# ML estimates for known or invented materials

Calculations on Cr3B4 (space group Immm) with ML-DFT-r2SCAN yield a shear elastic modulus of 205 GPa.
Calculations on In0.125Ga0.875As0.8125P0.1875/Al0.4375Ga0.5625As (substrate: GaAs(001)) with ML-HSE06+SOC (remark: this method failed a lab check) yield a valence band offset (In0.125Ga0.875As0.8125P0.1875 relative to Al0.4375Ga0.5625As) of 0.21 eV.
With ML-r2SCAN+rVV10 with HSE06 band edges, we obtain for HfO2 (010) (Pbca) covered by AgAlSe2 (101) a valence band offset (AgAlSe2 relative to HfO2) of 3.22 eV.
With ML-r2SCAN+D3, we obtain for melt-quenched amorphous germanium-silicon-tellurium-selenium (21 at.% Ge, 9 at.% Si, 49 at.% Te and 21 at.% Se) (remark: a learned potential made the glass) a per-atom formation energy of -0.04 eV per atom.